# Predictions of a model fitted to DFT for known or invented materials (not calculations)

- Sc3NbGa4Ni8 in Fm-3m: ML-r2SCAN+rVV10 mean interband ε2 from 800 to 2500 nm 29.5